Surrogate-model predictions

When P-6m2 WC(10-11) on P6/mmm AlB2(10-12) is calculated with estimated r2SCAN+rVV10, the ideal work of separation (W_sep) is 3.87 J/m².
We ran estimated r2SCAN+rVV10 on a Nb (100) (Im-3m)/Sr₃BiN (100) (Pm-3m) stack (remark: this method failed a lab check: work of separation) and found that its ideal work of separation (W_sep) is 1.57 J/m².